Surrogate-model predictions (not first-principles results)

When Zr3Pd9C10O2 (Cm) is calculated with ML-DFT-r2SCAN, the electronic density of states N(EF) with SO coupling is 0.27 per eV per atom.
We ran ML-r²SCAN+U on Se8Si4Sr (P-1) and found that its bandgap pressure coefficient αP is -74 meV/GPa.